crystal & space group & functional & remark & result \\
\hline
Ca3Cu/a-Al2O3 interface & - & ML-DFT (r2SCAN) & a learned potential made the glass & unrelaxed work of separation 2.66 J/m² \\
crystalline Ni3LaC4 on amorphous ZrO2 & - & ML-DFT (r2SCAN) & a learned potential made the glass; this method failed a lab check & effective work function 3.75 eV \\
MgCdSn2P4 & I-4 & ML-HSE06 with spin-orbit coupling where it matters, averaged at 300 K, over all directions & - & mean hole mass in HSE06 0.55 mₑ \\
Li6O2NCl5 & Pm & ML-r2SCAN+rVV10 & - & electron effective mass 11.2 electron masses \\